crystal & symmetry & system & functional & remark & result \\
\hline
Ca2LaAl & P-1 & - & ML-r2SCAN & - & ΔE$_f$ -0.15 eV/atom \\
Cs2GdAmCd2S6 & P21212 & - & ML-r2SCAN & - & ion-clamped dielectric constant (r²SCAN) 5.07 \\
Ti3NbN4 & Pm-3m & neutral Ti vacancy, Ti-rich & ML-r2SCAN & - & defect formation energy 2.29 eV \\
monoclinic ReTl$_2$I$_6$ & P2$_1$/c & at 300 K & ML-r²SCAN+rVV10 & - & k$_L$ (no isotope scattering) 0.269 W/mK \\
interface of GaSb with InAs$_{1-x}$P$_x$ (x = 0.875), (001) orientation, at the in-plane lattice constant of InAs$_{0.75}$P$_{0.25}$ & - & - & ML-HSE06 + SOC & this method failed a lab check & conduction band step from GaSb to InAs$_{0.125}$P$_{0.875}$ -0.56 eV \\
Rh(001) on SnO(001) (litharge structure) & - & - & ML-r²SCAN+rVV10 & this method failed a lab check & W$_{sep}$ 2.54 J m-2 \\
orthorhombic Si$_6$BiH$_3$ & Cmc2$_1$ & - & ML-HSEsol & - & high-frequency dielectric constant 9.5 \\
orthorhombic Al$_2$MnO$_4$ & Pmna & - & ML-HSE06 & - & high-frequency dielectric constant 3.27 \\
monoclinic HgBa$_2$O$_2$Cl$_2$ & C2/m & - & ML-HSE06 & - & predicted band-gap energy 4.87 eV \\
AuPb & P6/mmm & - & ML-r2SCAN & - & shear elastic modulus 16.4 GPa \\
monoclinic Y$_7$ScO$_{12}$ & C2/c & O$_\text{i}$ defect & ML-r²SCAN with HSE06 band edges & further charges may be stable & charge-state transition level (0/+) referenced to the VBM 0.77 eV \\
film of RuSe$_2$(100) on LaOCl(001) & - & - & ML-r²SCAN+rVV10 with HSE06 band edges & - & valence band step from LaOCl to RuSe$_2$ 2.28 eV \\